Machine-learning estimates, not calculations

compound & theory & remark & work of interfacial separation [J/m^2] \\
\hline
cubic Sc3InN(110) with a tetragonal Mo3B2(201) overlayer & ML-r2SCAN+rVV10 & - & 3.07 \\
tetragonal ZrH2(101) with a hcp Os(0001) overlayer & ML-r2SCAN+rVV10 & - & 3.61 \\
triclinic Nb2Se9(001) with a trigonal Co2AlSi2(01-11) overlayer & ML-r2SCAN+rVV10 & this method failed a lab check: work of separation & 1.21 \\
Im-3m Ta(100) on Fm-3m LuS(100) & ML-r2SCAN+rVV10 & - & 2.05 \\
tetragonal WSi2(001) with a tetragonal Ta3B2(100) overlayer & ML-r2SCAN+rVV10 & - & 4.84 \\
hexagonal Dy(10-10) with a tetragonal Mo5Si3(110) overlayer & ML-r2SCAN+rVV10 & - & 3.35 \\
I4/mmm NbGa3(001) on Im-3m Li(110) & ML-r2SCAN+rVV10 & - & 2.04 \\
orthorhombic K2PtS2(011) with a hexagonal SrAg5(10-10) overlayer & ML-r2SCAN+rVV10 & this method failed a lab check: work of separation & 0.85 \\
monoclinic CuAl(11-2) with a fcc Au(110) overlayer & ML-r2SCAN+rVV10 & - & 2.87 \\
rhombohedral TlBiS2(0001) with an orthorhombic PdGe(101) overlayer & ML-r2SCAN+rVV10 & this method failed a lab check: work of separation & 0.56 \\
C2/m TaSb2(20-1) on Fm-3m CaS(100) & ML-r2SCAN+rVV10 & this method failed a lab check: work of separation & 0.39 \\
cubic NbO(100) with a hexagonal CrSb(10-10) overlayer & ML-r2SCAN+rVV10 & - & 2.52 \\